Rough figures, taken from calculations and perturbed at random

At the approximate HSE06 level, B on N's site next to C on N's site in bulk hexagonal BN shows a neutral binding energy of 0.95 eV.
At the approximate HSE06 level, a nearest-neighbor pair of substitutional La on the Hf sublattice and La replacing a Hf atom in monoclinic HfO2 (remark: the host may rearrange around La_Hf–La_Hf(0)) shows a binding energy (positive if they attract) (La_Hf(0) + La_Hf(0) → La_Hf–La_Hf(0)) of 0.71 eV.
At the approximate HSE06 level, Be on Ga's site next to a vacancy of Ga in wurtzite GaN (remark: Be_Ga–v_Ga(0) can rearrange into a lower defect; Be_Ga–v_Ga can rearrange into a lower defect) shows a pair binding energy (Be_Ga(-1) + v_Ga(+1) → Be_Ga–v_Ga(0)) of 0.82 eV.
At the approximate HSE06 level, the nearest-neighbour pair of the Au_Si substitutional defect and Mn at an interstitial site in silicon shows a binding energy of the complex formed via Au_Si(-1) + Mn_i(+1) → Au_Si–Mn_i(0) of 1.63 eV.